# Neural-network predictions for possibly hypothetical materials (not calculations)

[ML-HSE06] YSbO3 (P21/m), Te replacing Sb (remark: further charges may be stable): transition level ε(+1/0) measured from the VBM = 2.3 eV
[ML-DD-RSH-CAM] ordered Cd0.8Zn0.2Te (R3m), In replacing Cd (remark: further charges may be stable): transition level ε(+1/0) measured from the VBM = 1.9 eV